Machine-learning estimates, not calculations

formula & symmetry & system & theory & result \\
\hline
quartz (SiO2) & P3221 & F_O-Cu_i complex & surrogate HSE06 & binding energy (positive if they attract) (Fermi level at mid-gap) 0.01 eV \\
crystalline InGaZnO4, with Ga and Zn ordered in rows & - & Zr at a site normally held by Ga in the first coordination shell of a single Al atom replacing Ga & surrogate HSE06 & Fermi-level-dependent binding energy at the valence band's top 0.08 eV \\
Hf0.5Zr0.5O2 in hafnia's polar orthorhombic form, with Hf and Zr in alternate (001) planes & - & one Al atom in place of a host Zr atom as a nearest neighbour of interstitial Cu & estimated HSE06 & charge-neutral pair binding energy 4.82 eV \\
rutile GeO2 & - & Te_O-C_i pair & ML-predicted HSE06 & equilibrium binding energy at mid-gap 0.7 eV \\
MgO & Fm-3m & F on the O site paired with Sb on the Mg site & ML-estimated HSE06 & complex binding energy for total charge +4 -1.55 eV \\
4H-SiC & P63mc & nearest-neighbor pair of a Ni atom at an interstitial site and B on the C site & surrogate HSE06 & energy gain upon B_C(-1) + Ni_i(0) → B_C–Ni_i(-1) 0.47 eV \\
fluorite CaF2 & - & Mg substituting for Ca and the Zr_Ca substitutional defect side by side & surrogate HSE06 & energy gain upon Mg_Ca(0) + Zr_Ca(+2) → Mg_Ca–Zr_Ca(+2) 0.29 eV \\
germanium & - & Sn_Ge-Zn_Ge pair & surrogate HSE06 & binding energy (positive if they attract) (Sn_Ge(0) + Zn_Ge(-2) → Sn_Ge–Zn_Ge(-2)) -0.08 eV \\
CuAu-I ordered InGaAs2 & - & Zn_In substitutional defect immediately neighbouring a single Fe atom replacing In, an ordered alloy & estimated HSE06 & fixed-charge binding energy for Fe_In(0) + Zn_In(-1) + h⁺ → Fe_In–Zn_In(0) 0.11 eV \\
β-Ga2O3 & - & Zn on the Ga site beside a B atom occupying a Ga site & surrogate HSE06 & binding energy (positive if they attract) (between neutral defects) 0.44 eV \\
bromellite (BeO) & - & F on O's site next to Ge on Be's site & surrogate HSE06 & neutral-state association energy 2.54 eV \\
monoclinic ZrO2 & - & nearest-neighbour configuration of the Fe_i defect and substitutional Y on the Zr site & ML-predicted HSE06 & binding energy (positive if they attract) (Y_Zr(-1) + Fe_i(-1) → Y_Zr–Fe_i(-2)) 0.08 eV \\
SiGe, ordered as zinc blende (the real alloy is random) & - & C_Si-N_i pair & ML-predicted HSE06 & binding energy for all-neutral constituents 0.83 eV \\
zinc-blende ZnS & - & Ga_Zn substitutional defect adjacent to the Mn_Zn substitutional defect & surrogate HSE06 & binding energy with the Fermi level at the conduction band's bottom 0.06 eV \\
rhombohedral perovskite LaAlO3 & - & nearest-neighbor pair of P in place of one La atom and C in place of one La atom & ML-estimated HSE06 & fixed-charge binding energy for C_La(-1) + P_La(0) → C_La–P_La(-1) 2.37 eV \\
monoclinic HfO2 & P21/c & one Lu atom in place of a host Hf atom and one N atom in place of a host O atom side by side & ML-predicted HSE06 & pair binding energy (Lu_Hf(-1) + N_O(+4) → Lu_Hf–N_O(+3)) 1.2 eV \\